Machine-learning estimates, not calculations

With ML-predicted r²SCAN+rVV10, we obtain for hexagonal FeSn (0001) on a monoclinic ZnSiO3 (100) substrate (remark: this method failed a lab check: work of separation) an interface separation energy of 1.5 J/m².

With ML-predicted r²SCAN+rVV10, we obtain for cubic La (110) on a cubic ErNiSb (110) substrate (remark: this method failed a lab check: work of separation) an interface separation energy of 2.2 J/m².

Calculations on orthorhombic PtGe2 (110) on a cubic ScAuSn (100) substrate with ML-predicted r²SCAN+rVV10 (remark: this method failed a lab check: work of separation) yield an interface separation energy of 1.8 J/m².

Calculations on cubic HfN (100) on a hexagonal TaB2 (10-11) substrate with ML-predicted r²SCAN+rVV10 yield an interface separation energy of 2.3 J/m².

Calculations on tetragonal MnGa (001) on a fcc Au (100) substrate with ML-predicted r²SCAN+rVV10 yield an interface separation energy of 3.6 J/m².

Calculations on Pm-3m HfRu(110) on Pnma PdSi(111) with ML-predicted r²SCAN+rVV10 yield an interface separation energy of 3.9 J/m².

With ML-predicted r²SCAN+rVV10, we obtain for cubic Ir (100) on a rhombohedral Ni3S2 (10-11) substrate an interface separation energy of 3.1 J/m².

Calculations on tetragonal MoSi2 (001) on a hexagonal Ti2InN (0001) substrate with ML-predicted r²SCAN+rVV10 yield an interface separation energy of 4.7 J/m².

With ML-predicted r²SCAN+rVV10, we obtain for tetragonal Sn (101) on a WC-type ZrTe (11-20) substrate an interface separation energy of 1.4 J/m².

Calculations on hexagonal AuSn (10-11) on a rhombohedral InSe (0001) substrate with ML-predicted r²SCAN+rVV10 (remark: this method failed a lab check: work of separation) yield an interface separation energy of 0.4 J/m².

With ML-predicted r²SCAN+rVV10, we obtain for orthorhombic ScAlN2 (010) [wurtzite (10-10)] on a cubic Li2Se (110) substrate an interface separation energy of 1.1 J/m².

With ML-predicted r²SCAN+rVV10, we obtain for the Zn (0001)/N-terminated Ti3AlN (111) interface (remark: this method has passed no lab check, and failed one on pairs that react) a work of interfacial separation per unit area of 1.7 J/m².

With ML-predicted r²SCAN+rVV10, we obtain for cubic YMg (110) on a hexagonal Ru (10-11) substrate an interface separation energy of 3.9 J/m².

Calculations on hexagonal Sc5Si3 (0001) on a cubic GaAs (111)B substrate with ML-predicted r²SCAN+rVV10 (remark: this method failed a lab check: work of separation) yield an interface separation energy of 2.5 J/m².

Calculations on tetragonal Ti2N (210) on a rhombohedral AlF3 (10-14) substrate with ML-predicted r²SCAN+rVV10 (remark: this method failed a lab check: work of separation) yield an interface separation energy of 1.4 J/m².

With ML-predicted r²SCAN+rVV10, we obtain for hexagonal PdTe (10-11) on a fcc Al (110) substrate an interface separation energy of 2.3 J/m².

Calculations on P63/mmc Ti2GaC(0001) on Pnma SrZnO2(100) with ML-predicted r²SCAN+rVV10 (remark: this method failed a lab check: work of separation) yield an interface separation energy of 2.6 J/m².

With ML-predicted r²SCAN+rVV10, we obtain for Ce(001) on TiSi2(111) (C49 structure) (remark: this method has passed no lab check, and failed one on pairs that react) a work of interfacial separation per unit area of 3 J/m².

With ML-predicted r²SCAN+rVV10, we obtain for cubic HfN (100) on a tetragonal Nb5Se4 (100) substrate an interface separation energy of 0.9 J/m².

With ML-predicted r²SCAN+rVV10, we obtain for the Au (001)/LaAlO3 (11−20) interface (remark: this method failed a lab check: a work of adhesion's change between two substrates) a work of interfacial separation per unit area of 0.9 J/m².

Calculations on C15 YNi2 (100) on a rhombohedral InSe (0001) substrate with ML-predicted r²SCAN+rVV10 (remark: this method failed a lab check: work of separation) yield an interface separation energy of 1.9 J/m².

With ML-predicted r²SCAN+rVV10, we obtain for I-42m Cu2ZnGeSe4(001) on C2/m Al2O3(100) an interface separation energy of 0.4 J/m².

With ML-predicted r²SCAN+rVV10, we obtain for orthorhombic CoGe2 (201) on a trigonal Ta2C (0001) substrate an interface separation energy of 4.5 J/m².

With ML-predicted r²SCAN+rVV10, we obtain for C15 HfMo2 (100) on a cubic Mo3Ge (100) substrate an interface separation energy of 5.2 J/m².